Estimates, from a fitted model

Columns: ML-estimated fusion temperature [K]; ML-estimated bulk modulus [GPa]; ML-estimated hardness [gigapascals]; ML-estimated Young's modulus [gigapascals]; ML-estimated Debye θ [K]
antimony pentabromide (SbBr5) 317, 7.8, 0.55, 12, 107
RuFeBr6 592, 15, 1.38, 24, 145
NaCTaO [R3m] 2022, 150, 9.6, 230, 437
LiLaF4 1183, 77, 2.47, 80, 372
GaBiCd2Se5 1069, 39, 1.97, 45, 186
Ta2Sn 2131, 170, 4.92, 190, 267
AgIr 1651, 200, 2.06, 200, 276
Zn2.3Cd0.7P2 1239, 70, 3.11, 80, 294
BiTi3 1634, 100, 4.25, 110, 208
TiH4 696, 69, 4.75, 90, 594
Si2Au 1078, 110, 6.9, 130, 321
Fe2EuO4 1719, 130, 6.3, 130, 410
Ag3ReCl7 669, 25, 0.79, 20, 139
I3Bi2S2 713, 18, 0.63, 26, 127
monoclinic molybdenum tetrachloride (MoCl4) [P2/c, #13] 563, 16, 1.58, 23, 180
ZnSb2 810, 45, 2.72, 63, 233
CsICl4 499, 9, 0.53, 12, 115
W3BeS7 1676, 100, 7.4, 120, 327
Zn3Bi2Se2 1003, 48, 1.55, 51, 187
NdHg2Au4 1111, 100, 2.27, 69, 151